Estimates, from a fitted model

ML-estimated rigidity [GPa]
In22Ni | 12.7
Fe3Si3C | 108
Ba2GeO4 | 34.3
Nb0.885B1.99Mo0.01 | 221
Ti0.96Ga0.04 | 46.1
B0.08Ga0.92Ni3 | 72
Mn2ZrGa8 | 66
MgZn4C4 | 66
Gd1.8Y0.2SrAl2O7 | 108
Sr0.92Ni4Sb7.3Sn4.7 | 42.2
B8Rh11 | 90
Sr3NF3 | 38.7
Ta3Si | 102
Nd3Tl2F11 | 27.0
Cs3Hg3Bi2Br12 | 6.8
Ta0.8Ni0.2C0.99 | 162
ErFO | 74
I2O7 | 23.7
ZrCrCo | 56
Pr4Ho2HgO10 | 54
Ti0.9Zr0.1 | 43.6
Cu2CS | 27.8
TeSiV | 37.5
Y4Fe0.67Ga11.9Rh0.1 | 50.1
NdCuSi2 | 62
LaSr2Cu3O7 | 66
Re0.31Ru0.69 | 199
Sr0.04Ca1.96GaCu2 | 24.4
Zn2Si3Se8 | 17.3
ordered Ca0.5Sr0.5GeO3 | 54
ScTi6GeC4 (space group No. 194) | 126
KGdMo1.25W0.75O8 (space group No. 60) | 25.9